1. YNbF6 [P63/mmc]: ML-r2SCAN elastic shear modulus 27.9 GPa